Surrogate-model predictions for real and hypothetical materials:

ML-r2SCAN+rVV10 with HSE06 band edges run on Fm-3m Ag(100) on Fm-3m CoO(100) (remark: this method failed a lab check) finished: electron Schottky barrier = 2.01 eV
ML-r2SCAN+rVV10 with HSE06 band edges run on Pm-3m RuAl(110) on P4_2/mnm SnO2(101), lattice match 2 (remark: this method failed a lab check) finished: electron Schottky barrier = -0.06 eV
ML-r2SCAN+rVV10 with HSE06 band edges run on Pmmn Cu3Al(100) on P4/nmm LaCuOSe(101) (remark: this method failed a lab check) finished: electron Schottky barrier = 1.71 eV
ML-r2SCAN+rVV10 with HSE06 band edges run on R-3c Zr3O(10-11) on Fm-3m TbN(100) (remark: this method failed a lab check; 4f levels left out) finished: electron Schottky barrier = -0.34 eV
ML-r2SCAN+rVV10 with HSE06 band edges run on Pm-3m Ti3InN(100) on Cmcm TlI(010) (remark: this method failed a lab check) finished: electron Schottky barrier = 0.40 eV
ML-r2SCAN+rVV10 with HSE06 band edges run on I4_1/amd Mo2N(001) on Fm-3m K2Te(111) (remark: this method failed a lab check) finished: electron Schottky barrier = 0.16 eV
ML-r2SCAN+rVV10 with HSE06 band edges run on Imm2 Cu2SnTe3(010) on P4_2/mnm GeO2(100) (remark: this method failed a lab check) finished: electron Schottky barrier = -0.12 eV
ML-r2SCAN+rVV10 with HSE06 band edges run on Fm-3m Al(100) on I41/amd NbBO4(110) (remark: this method failed a lab check) finished: electron Schottky barrier = 0.46 eV
ML-r2SCAN+rVV10 with HSE06 band edges run on Fm-3m YB12(100) on Fm-3m NaF(100) (remark: this method failed a lab check) finished: electron Schottky barrier = 2.63 eV
ML-r2SCAN+rVV10 with HSE06 band edges run on Pbam Y4C5(010) on P6_3mc AlN(11-20) (remark: this method failed a lab check) finished: electron Schottky barrier = 2.45 eV
ML-r2SCAN+rVV10 with HSE06 band edges run on Fm-3m Al(111) on P-3m1 CaMg2N2(0001) (remark: this method failed a lab check) finished: electron Schottky barrier = 1.88 eV
ML-r2SCAN+rVV10 with HSE06 band edges run on Pnma Co2Si(001) on Fm-3m Li3Sb(111) (remark: this method failed a lab check) finished: electron Schottky barrier = 0.65 eV
ML-r2SCAN+rVV10 with HSE06 band edges run on Fm-3m ScS(100) on C2/m In2Si2O7(010) (remark: this method failed a lab check) finished: electron Schottky barrier = 0.38 eV
ML-r2SCAN+rVV10 with HSE06 band edges run on Fm-3m LaTe(100) on Fd-3m ZnAl2O4(110) (remark: this method failed a lab check) finished: electron Schottky barrier = 1.64 eV
ML-r2SCAN+rVV10 with HSE06 band edges run on P4/mbm YB4(100) on Pmc2_1 AlInN2(100) [wurtzite (11-20)] (remark: this method failed a lab check) finished: electron Schottky barrier = 0.45 eV
ML-r2SCAN+rVV10 with HSE06 band edges run on Pmmn RuB2(110) on F-43m AlSb(110) (remark: this method failed a lab check) finished: electron Schottky barrier = 0.78 eV
ML-r2SCAN+rVV10 with HSE06 band edges run on Cmcm ZrSi(010) on P-4m2 AlInAs2(001) [zincblende (100)] (remark: this method failed a lab check) finished: electron Schottky barrier = 0.81 eV
ML-r2SCAN+rVV10 with HSE06 band edges run on P4_2/mnm TaO2(100) on C2/m In2Si2O7(110) (remark: this method failed a lab check) finished: electron Schottky barrier = 0.30 eV
ML-r2SCAN+rVV10 with HSE06 band edges run on P6/mmm YCo5(0001) on Fm-3m KBr(100), lattice match 2 (remark: this method failed a lab check) finished: electron Schottky barrier = 1.47 eV
ML-r2SCAN+rVV10 with HSE06 band edges run on Pnma NiSi(111) on Fm-3m CaTe(100) (remark: this method failed a lab check) finished: electron Schottky barrier = 0.91 eV
ML-r2SCAN+rVV10 with HSE06 band edges run on P6422 TaSi2(10-10) on P43212 SiO2(001) (remark: this method failed a lab check) finished: electron Schottky barrier = 3.23 eV
ML-r2SCAN+rVV10 with HSE06 band edges run on P4_2/mnm RuO2(110) on F-43m BP(111)A, lattice match 3 (remark: this method failed a lab check) finished: electron Schottky barrier = 1.30 eV
ML-r2SCAN+rVV10 with HSE06 band edges run on Pm-3m YMg(111) on Pnma MoO3(100) (remark: this method failed a lab check) finished: electron Schottky barrier = 0.13 eV
ML-r2SCAN+rVV10 with HSE06 band edges run on Pm-3m LaZn(111) on Fm-3m Na2Se(111) (remark: this method failed a lab check) finished: electron Schottky barrier = 0.11 eV